Estimates, from a fitted model

For each compound: ML-estimated direct gap [electron volts]; ML-estimated hardness [gigapascals]; ML-estimated isotropic shear modulus [GPa]
BiNd2O5TbZn is 2.10 5.5 40.7
Dy0.6Ti0.4Br3 (space group R-3, no. 148) is 1.73 1.2 8.7
MgSi2 is 1.26 5.0 32.3
InSb2 is 0.54 2.0 19.8
Sn0.94Ge0.06S is 1.29 0.80 19.6
Ba7Cl2H12 is 4.11 1.9 18.2
La0.6Bi1.4O3 is 3.21 3.8 34.5
B2S3TeTl2 is 1.95 1.6 13.7
aluminum monoselenide (AlSe) is 3.05 1.8 18.1
Cu2W3O11 is 2.05 6.5 53
Li2.85K0.15Sb is 2.64 2.5 23.4
HgK2Se2 (space group Pbam, no. 55) is 2.51 0.66 9.2
Ca2Cs2I7PPb2 is 2.58 0.8 8.0
Sn2SbS0.98Se1.02I3 is 1.45 0.76 10.1
Ga2Os (space group Pnnm, no. 58) is 1.50 7.0 110
CsSnAs is 0.70 2.0 13.4
Ge0.99Ga0.01 is 0.81 6.4 46.4
Ni0.7V0.3TeO4 is 2.87 6.7 53
O3SeSn4 is 1.83 2.0 22.9
Ag3NbSe4 is 2.43 1.4 11.4
Ce3O8Sn is 3.12 9 73
Ba2ClN is 2.12 2.4 20.4
Al4C4Ge is 2.87 10 105
BiLaO3 is 3.42 4.2 34.3
HoNaSe3Sr is 3.33 1.7 25.8
Al4GaIn5N10 (space group F-43m, no. 216) is 2.80 12 83
Cd2Ga2S5 (space group P-3m1, no. 164) is 2.14 2.3 20.4
Ge0.61Sn0.39S is 1.45 1.0 20.8
BaCuHoSe3 is 2.14 2.3 27.2
KSe2Tb is 3.64 1.6 24.4
Fe2Rb4S5 is 1.78 1.2 10.0
KScTe2 is 2.15 1.4 19.8